a-(Al0.68Ga0.32)2O3 | ML-r2SCAN (remark: a learned potential made the glass) | formation energy -2.8 eV per atom
Cs2AgAs (Cmcm) | ML-r2SCAN+rVV10 | electron band mass 0.4 m₀
KAlP (P-3m1), (0001)-oriented surface | ML-r2SCAN | E_surf 0.1 J/m2
largely disordered CaMo/a-HfO2, with 4.5 O/nm² at the interface | ML-r2SCAN (remark: a learned potential made the glass) | unrelaxed work of separation 3.2 J/m2
Rb2WF7 (P3), 300 K | ML-r2SCAN+U | isotopically pure lattice thermal conductivity 0.6 W/(m K)
SrY2S4 (Cmcm), Cl_S | ML-r2SCAN+rVV10 with HSE06 band edges (remark: further charges may be stable) | trap level Et − Ev (+/0) 2.2 eV
Cu4V2O9 (P-3c1) | ML-r2SCAN, quasi-harmonic to first order | mean linear thermal expansion coefficient at 300 K from r2SCAN 11 ppm/°C
KNbO3/BaZrO3 on BaZr0.75Sn0.25O3(001) | an ML model of a dielectric-dependent hybrid with spin–orbit coupling (remark: this method failed a lab check) | valence band discontinuity ΔEv (positive if higher in KNbO3) 0.6 eV
PrCd(110) deposited on SrZn2As2(0001) | ML-r2SCAN+rVV10 (remark: this method failed a lab check) | work of separation W_sep 1.6 J/m2
β-Al1.5In0.25Ga0.25O3–β-Al1.25In0.5Ga0.25O3 heterointerface, strained to β-Al0.5Ga1.5O3 (010) | an ML model of a dielectric-dependent hybrid with spin–orbit coupling (remark: this method failed a lab check) | conduction band discontinuity ΔEc (positive if higher in β-Al1.25In0.5Ga0.25O3) -0.6 eV
InGaAg2 (Fmmm) | ML-r2SCAN | ωp 7.8 eV
single-layer phosphorene on a WSi2(110) electrode | ML-r2SCAN+rVV10 with HSE06 band edges (remark: this method failed a lab check) | n-type barrier height 0.5 eV
ZnAs2 (P21/c), (0 0 1)-oriented surface, from the bulk band edges | ML-HSE06 | E_vac − E_VBM 4.9 eV
Sr2AuGe2 (C222) | ML-r2SCAN | estimated E_gap 0.0 eV
amorphous Te62Y22Mg16 oxide | an ML model of a learned potential | ρ 4.7 g/cm3
amorphous germanium-tellurium-selenium (18 at.% Ge, 39 at.% Te and 43 at.% Se) | ML-r2SCAN with HSE06's shift (remark: a learned potential made the glass; this method failed a lab check) | estimated Tauc gap 1.0 eV
a-Ti-Nb-Si-O (cation ratio Ti:Nb:Si = 55:29:16) | ML-r2SCAN+rVV10 (remark: a learned potential made the glass) | formation energy -3.1 eV per atom
TaSn2 contact to GaN(10-10) | ML-r2SCAN | interfacial energy σ 1.3 J/m2
MgSnF4 (P-1), (01-1) surface, from the bulk band edges | ML-HSE06 | E_vac − E_VBM 6.7 eV
AcB2C2 (P4/mbm), (0 0 1)-oriented surface | ML-PBEsol | E_vac − EF 2.6 eV
a-Hf-Ti-Sr-O (cation ratio Hf:Ti:Sr = 49:40:11) | ML-r2SCAN with HSE06's shift (remark: a learned potential made the glass; this method failed a lab check) | estimated Tauc gap 4.3 eV
TiV2Fe2AsWO15 (P2/c) | ML-r2SCAN+U and HSE06 | low-frequency dielectric constant 27
monolayer α-In2Se3 (tetrahedral In down) on Cd(10-10) | ML-r2SCAN+rVV10 with HSE06 band edges (remark: this method failed a lab check) | n-type barrier height 0.2 eV
Cu3Rh7 (C2/m) | ML-r2SCAN | B0 238 GPa
Ba21Ca2Y3Ag12 (Im-3) | ML-r2SCAN | B0 16 GPa
Pb2V3N9 (P1) | ML-HSE06 | estimated E_gap 0.8 eV
a-(Ti0.62Ge0.38)O2 | ML-r2SCAN+rVV10 (remark: a learned potential made the glass) | ρ 3.9 g/cm3
Sr4GeTl3 (P4/mmm), Ge_Tl–Tl_Ge double antisite, charge: 0 | ML-r2SCAN | formation energy of a close antisite pair 0.1 eV
Ba9Cu3La4Fe8O30 (P1) | ML-HSE06 | estimated E_gap 2.7 eV
Be3V4O12 (Cmme) | ML-r2SCAN | B0 204 GPa
HfP2O7 (P21/c) | ML-r2SCAN | electron band mass 1.6 m₀
monolayer MoSSe (S side down) on TiN(110) | ML-r2SCAN+rVV10 with HSE06 band edges (remark: this method failed a lab check) | n-type barrier height 0.3 eV